Estimated by a model fitted to DFT

With ML-predicted r²SCAN+rVV10, we obtain for TiN(001) on CeO2(110) (fluorite structure) (remark: this method failed a lab check: a work of adhesion's change between two substrates) a work of separation W_sep of 1.99 J m-2.
With ML-predicted r²SCAN+rVV10, we obtain for the ErSb (100)/TiGa3 (001) interface a work of separation W_sep of 1.66 J m-2.
With ML-predicted r²SCAN+rVV10, we obtain for the tetragonal ZrO2 (001)/KH (100) interface a work of separation W_sep of 0.33 J m-2.
Calculations on the V3B2 (100)/TbZn (110) interface with ML-predicted r²SCAN+rVV10 yield a work of separation W_sep of 3.52 J m-2.